Approximate values: calculated results with some random noise added.

In approximate HSE06, the highest transition state energy for dopant hopping associated with Ge migration by the vacancy mechanism in SiC (F-43m, 3C, on Si's site, paired with a vacancy of Si, charge -1, unpaired electrons: 3) (remark: If the spin changes on the way, to 1 unpaired electrons, the barrier in r2SCAN could be as low as 3.52 eV; If the spin changes on the way, to 1 unpaired electrons, the barrier in HSE06 could be as low as 3.47 eV) is 3.60 eV.
For a Σ3(112) grain boundary in Cu with its roomy atom taken out, in a 2-fold cell, approximate r2SCAN (VASP, on a learned potential's structure, cutoff ev: 450, mesh ang: 32) gives the average segregation energy per defect as about -0.4 eV.
In the approximate r²SCAN description of the Ge/Si(111) heterostructure with an interfacial Ge or Si atom replaced by Sn (incorporated dose: 1.95x10^14 at/cm2), the impurity-induced band-offset change (Ge minus Si) is about -0.02 eV.
What does approximate r2SCAN+rVV10 with HSE06 band edges give for the Schottky barrier height for electrons of the orthorhombic chromium tetraboride (100)/cubic NbRuSb(110) contact (remark: this method failed a lab check: a barrier's change between two metals on one substrate)? 0.1 eV.
If you need the interfacial segregation energy relative to bulk In0.5Al0.5As for Mg replacing Al, Ga or In at the interface of In0.5Al0.5As grown on (001) In0.5Ga0.5As (incorporated dose: 1.44x10^14 at/cm2), approximate r²SCAN gives about -0.1 eV.
Going by approximate HSE06 with spin–orbit coupling, the valence-band offset (CdSe minus GaSb) for the cadmium selenide/gallium antimonide heterojunction on a (110) GaSb substrate should be -1.4 eV.
System: diffusion of interstitial Al in CaF2 (Fm-3m, fluorite-type, q = +1); functional: approximate r²SCAN; E_mig for 3D diffusion: about 1.4 eV.
Approximate r2SCAN+rVV10 with HSE06 band edges puts the valence-band offset (WTeSe minus BN) for BN on WTeSe (remark: this method failed a lab check: barrier for holes) at about 1.63 eV.
Applied to Ge on Si's site next to interstitial F in diamond cubic Si (Fd-3m), approximate HSE06 gives the Eb (> 0 is attractive) for neutral pair from neutral constituents as 0.3 eV.
When Cd replacing Al, Ga or In at the interface of In0.5Al0.5As grown on (001) In0.5Ga0.5As (incorporated dose: 1.44x10^14 at/cm2) is treated with approximate r²SCAN, the energy with respect to the principal interfacial site when replacing Ga in the eighth atomic plane of In0.5Ga0.5As is -0.1 eV.
Here the barrier to migration along the (1 0 0) plane for O-vacancy-assisted migration of O-site S in HfO2 (P2_1/c, monoclinic, q = 0) is given by approximate r²SCAN as 2.88 eV.
For the Si_Zr-Ti_Zr associate in m-ZrO2 (remark: some electrons of Si_Zr–Ti_Zr(-2) may be the host's own; some electrons of Si_Zr–Ti_Zr(-3) may be the host's own), the triple acceptor level (2-/3-) above Ev expected from approximate PBE0 is about 5.14 eV.
For reference, the approximate r²SCAN impurity energy in bulk Si0.5Ge0.5 relative to bulk silicon for phosphorus occupying Ge or Si lattice sites at the interface of Si0.5Ge0.5 on (110)-oriented silicon (incorporated dose: 1.19x10^14 at/cm2) (remark: the alloy is an ordered stand-in) is -0.02 eV.
Within the approximate dielectric-dependent hybrid with spin–orbit coupling approximation, the conduction-band offset (La0.5Bi0.5YO3 minus BaHf0.25Sn0.75O3) for the BaHf0.25Sn0.75O3/La0.5Bi0.5YO3 heterojunction on a (001) BaHf0.25Sn0.75O3 substrate (remark: this method failed a lab check: barrier for electrons) takes the value 1.1 eV.
The approximate r²SCAN data give the E_rel (substitutional, Ge atomic layer 2, main interface site = 0) for Tl in place of Ge or Si at the interface of Ge on Si(110) (1.59×10¹⁴ per cm²) as about 0.0 eV.
Based on approximate r2SCAN+rVV10, the interface separation energy for cubic V3Sn(110) deposited on cubic aluminum antimonide (110) (remark: this method failed a lab check: work of separation) is estimated at about 3.68 J/m².
The value we adopt for the approximate r²SCAN transition level (3-/4-) above Ev of the Ga_Sb-Ga_Sb associate in GaSb-I (remark: at or just beyond a band edge in HSE06) is 1.0 eV.
For I4mm Pb2ZrTiO6(100) [perovskite (110)] on I-42d CuGaSe2(110), the approximate r2SCAN+rVV10 with HSE06 band edges conduction-band offset (Pb2ZrTiO6 minus CuGaSe2) is 0.20 eV.
